Estimates for ideal, clean interfaces

We ran estimated r2SCAN+rVV10 on Ba (110) bonded to SrO (110) (rock salt structure) (remark: this method failed a lab check: a work of adhesion's change between two substrates) and found that its work of separation is 1.09 J/m². When cubic BaTe (100) deposited on rhombohedral MgAl2Se4 (0001) is calculated with estimated r2SCAN+rVV10, the work of separation is 0.25 J/m². When Pm-3m ZrRh3(111) on P63/mmc InGaO3(0001) is calculated with estimated r2SCAN+rVV10 (remark: this method failed a lab check: work of separation), the work of separation is 2.08 J/m². When cubic TmMg (100) deposited on C11b TaNi2 (001) is calculated with estimated r2SCAN+rVV10, the work of separation is 3.74 J/m². We ran estimated r2SCAN+rVV10 on tetragonal GeO2 (100) deposited on rhombohedral BaTiF6 (11-20) and found that its work of separation is 0.26 J/m². We ran estimated r2SCAN+rVV10 on cubic YNiBi (110) deposited on cubic Cu3VS4 (110) and found that its work of separation is 1.49 J/m². We ran estimated r2SCAN+rVV10 on cubic HfC (100) deposited on orthorhombic Pd3S (001) and found that its work of separation is 2.47 J/m². We ran estimated r2SCAN+rVV10 on orthorhombic CsO (011) deposited on hexagonal BaAgP (11-20) and found that its work of separation is 0.34 J/m². We ran estimated r2SCAN+rVV10 on monoclinic ZrSe3 (001) deposited on B3 AlSb (110) and found that its work of separation is 0.26 J/m². When cubic Cs2TeBr6 (111) deposited on cubic ZnSe (111)B is calculated with estimated r2SCAN+rVV10, the work of separation is 0.41 J/m². We ran estimated r2SCAN+rVV10 on Sr (001) bonded to N-terminated TaN (11−21) (ε-TaN structure) (remark: this method has passed no lab check, and failed one on pairs that react) and found that its work of separation is 2.21 J/m². We ran estimated r2SCAN+rVV10 on pyrochlore Bi2Ru2O7 (100) deposited on cubic TmAu (110) and found that its work of separation is 3.57 J/m². We ran estimated r2SCAN+rVV10 on cubic perovskite KMgH3 (110) deposited on 2H delafossite AgAlO2 (10-10) and found that its work of separation is 0.75 J/m². When cubic HfN (100) deposited on rhombohedral Sr3P2O8 (0001) is calculated with estimated r2SCAN+rVV10 (remark: this method failed a lab check: work of separation), the work of separation is 0.95 J/m². When Pm-3m TiRu(111) on P4/nmm ZrSiSe(001) is calculated with estimated r2SCAN+rVV10, the work of separation is 2.23 J/m². When cubic TiC (100) deposited on tetragonal TaAs (101) is calculated with estimated r2SCAN+rVV10, the work of separation is 2.17 J/m². When tetragonal Mo2N (100) deposited on rhombohedral RbPrSe2 (0001) is calculated with estimated r2SCAN+rVV10 (remark: this method failed a lab check: work of separation), the work of separation is 0.45 J/m². We ran estimated r2SCAN+rVV10 on tetragonal HfSiS (001) deposited on tetragonal TaMoN (001) and found that its work of separation is 0.95 J/m². When Fm-3m Au(100) on P-3m1 Sc2C(01-11) is calculated with estimated r2SCAN+rVV10, the work of separation is 2.85 J/m². When orthorhombic ZnCl2 (010) deposited on defect chalcopyrite ZnIn2Te4 (100) is calculated with estimated r2SCAN+rVV10, the work of separation is 0.6 J/m². When trigonal Te (10-10) deposited on tetragonal YPO4 (100) is calculated with estimated r2SCAN+rVV10, the work of separation is 0.33 J/m². When orthorhombic Sr3Sn2O7 (100) deposited on tetragonal AgGaS2 (101) is calculated with estimated r2SCAN+rVV10, the work of separation is 0.86 J/m². We ran estimated r2SCAN+rVV10 on B35 CoSn (20-21) deposited on cubic Ir (111) and found that its work of separation is 4.01 J/m². When body-centered cubic V (100) deposited on hexagonal YSi2 (11-20) is calculated with estimated r2SCAN+rVV10, the work of separation is 2.96 J/m².